At the ML-r²SCAN+rVV10 level, amorphous Ge39As26Te18Se17 (remark: a learned potential made the glass) shows a formation energy per atom of 0.03 eV/atom.